| Formula | Symmetry | Case | Method | Remark | Result |
|---|---|---|---|---|---|
| C15H9At3Nb2O2 | P1, triclinic | - | ML-HSE06 | - | predicted bandgap 2.0 eV |
| Mg28BiSb2Pb | P-6m2 | - | ML-r2SCAN | - | formation energy per atom -0.1 eV/atom |
| MgZnSe2 | R3m, rhombohedral | - | ML-HSE06 | - | predicted bandgap 2.7 eV |
| I4/mcm CsN3(112) on Pnma SnSe(100) | - | - | ML-r²SCAN+rVV10 with HSE06 band edges | - | valence-band offset (CsN3 minus SnSe) -1.6 eV |
| Zr6C | P-3m1, trigonal | (10-16) facet | ML-r2SCAN | - | surface energy 1.8 J m⁻² |
| Ba0.5Pb0.5HfO3/La0.5Y0.5ScO3 heterojunction on a (001) PbSnO3 substrate | - | - | an ML model of a dielectric-dependent hybrid+SOC | this method failed a lab check | conduction-band offset (La0.5Y0.5ScO3 minus Ba0.5Pb0.5HfO3) 1.6 eV |
| Ag3AuCd | Cm, monoclinic | (101) facet | ML-r2SCAN | - | surface energy 0.9 J m⁻² |
| Ga3Cu3PtO7 | I-42m | - | ML-DD-r²SCANH with spin-orbit coupling | - | predicted bandgap 1.8 eV |
| HfPd5 | F-43m, cubic | - | ML-r2SCAN | - | predicted bandgap 0.0 eV |
| P63/mmc Ti(0001) on Fm-3m SrF2(111) | - | - | ML-r²SCAN+rVV10 | this method failed a lab check | separation work 0.9 J m⁻² |
| amorphous Si0.67B0.22Ba0.06Al0.05O1.29N0.343 | - | - | ML-r²SCAN with HSE06's shift | a learned potential made the glass; this method failed a lab check | predicted E_Tauc 5.7 eV |
| Li4GeO4 | Cmcm, orthorhombic | barium replacing oxygen | ML-HSE06 | further charges may be stable | E(+/0) - E_VBM 4.0 eV |
| RhAuBi4 | C2/m, monoclinic | (100) facet | ML-r²SCAN+rVV10 | - | work function Φ 4.2 eV |
| Nb5In4 | P-3m1 | (01-13) surface | ML-r2SCAN | - | oxygen adsorption energy calculated with the r²SCAN functional -2.4 eV |
| TiN(001) bonded to VSi-ended V3Si(001) | - | - | ML-r²SCAN+rVV10 | this method failed a lab check | ideal work of separation (W_sep) 2.7 J m⁻² |
| Ba2Mg4In3Ga | P2, monoclinic | - | ML-r2SCAN | - | shear modulus μ 20 GPa |